Surrogate-model predictions

crystal; theory; remark; work of separation [J/m²]
P63mc GaN(10-10) on C2/c ZnSiO3(100); ML-predicted r2SCAN+rVV10; -; 2.19
trigonal Co2AlSi2 (0001)/rhombohedral SmSI (0001) junction; ML-predicted r2SCAN+rVV10; this method failed a lab check: work of separation; 0.18